Surrogate-model predictions

Al (110)/LaPb3 (100)
functional: surrogate r2SCAN+rVV10
interfacial work of separation: 1.5 J/m²

PrH2 (110)/AgI (110)
functional: surrogate r2SCAN+rVV10
remark: this method failed a lab check: work of separation
interfacial work of separation: 0.99 J/m²